Estimates, from a fitted model

Columns: ML-estimated fundamental gap [eV]; ML-estimated bulk modulus [gigapascals]; ML-estimated hardness [GPa]; ML-estimated thermal conductivity [W/mK]; ML-estimated dielectric constant
BaAg2SnO4: 2.1 76 3.8 1.63 13
SiSbS3: 1.9 23.6 1.3 1.56 21
Sr2P4(TeO6)3: 4.5 54 4.9 1.77 12
Na2In4Se7: 2.2 23.4 1.2 1.21 11
Bi2Se2.1S0.9: 0.40 43.4 1.2 1.01 80
MnAsSe3: 1.6 32.6 1.5 3.41 14
H4Pb3C4Cl4O4: 4.1 27.3 1.4 0.98 12
Fe1.029Mg0.021Te: 0.58 31.8 1.8 3.38 19
HoNb4HO12: 3.7 157 7.8 1.58 28
Ge0.51Al0.49: 0.77 69 4.1 10.5 27
La2Nb6SnCF17: 1.7 75 6.2 1.64 11
Cu0.675Ga0.62Ge0.292Sn0.073S2 (No. 122): 2.1 63 4.1 1.90 10
K0.75Ag0.2Er0.8Tm0.2Te2: 1.6 30.9 1.5 0.79 12
CsLaSnS4: 3.0 22.0 1.8 0.81 11
B0.89In0.11As: 1.7 126 15 115 10
Rb0.98K0.02F: 10.1 27.7 0.33 1.79 6.2
P63/mmc GaSe0.1S0.9: 2.6 33.2 2.3 7.7 9
SrCe6I2N3Cl9: 3.1 46.5 2.4 1.05 11
Ba3O4: 3.1 69 3.7 1.31 20
CdAg2SiSe2.4Te1.6: 1.7 45.7 1.6 0.338 11
Cs0.24Rb2.76TiF7: 4.5 27.0 1.7 0.93 7.6
Mg2W3O8: 1.7 169 11 7.5 12
WO2.3F0.7: 3.2 107 7.8 15.1 35
Sc2GeI2 (No. 166): 0.56 31.2 2.4 2.09 18